These calculated values have been blurred a little, so none is exact.

If you need the E(d = 4.35 Å) − E(nearest pair) for q = +4 (lowest found) for Cl_C-N_C in 4H-SiC (remark: Cl_C–N_C(+4) may not be converged), approximate r2SCAN gives about -0.20 eV.
For reference, the approximate r2SCAN E(d = 4.94 Å) − E(nearest pair) for q = -3 (lowest found) for Al_Zr-C_O in monoclinic ZrO2 (P21/c) is -0.21 eV.
Estimated E(d = 3.87 Å) − E(nearest pair) for q = -2 (lowest found) for V_O-V_Ti in anatase TiO2 (approximate r2SCAN): about 1.01 eV.
The predicted E(d = 3.15 Å) − E(nearest pair) for q = -1 (lowest found) for Al on Si's site next to Si on C's site in 4H-SiC (P63mc), using approximate r2SCAN, is -0.82 eV.
This section concerns F on O's site next to Mg on Zn's site in wurtzite ZnO (P63mc), whose E(d = 3.79 Å) − E(nearest pair) for q = +1 (lowest found) in approximate r2SCAN is 0.02 eV.
Within approximate r2SCAN, the E(d = 3.56 Å) − E(nearest pair) for q = +3 (lowest found) for P on C's site next to S on C's site in C (Fd-3m) (remark: P_C–S_C(+3) may not be converged) comes to -2.2 eV.
The approximate r2SCAN data give the E(d = 3.62 Å) − E(nearest pair) for q = -2 (lowest found) for Ga on Si's site next to N on O's site in α-quartz SiO2 (P3221) as about -0.73 eV.
The entry for N_O-Si_Al in theta-Al2O3 records the approximate r2SCAN E(d = 3.42 Å) − E(nearest pair) for q = 0 (lowest found) as 0.8 eV.
Next is Ga_Al-S_N in AlN, where approximate r2SCAN puts the E(d = 3.64 Å) − E(nearest pair) for q = +1 (lowest found) at about 0.10 eV.
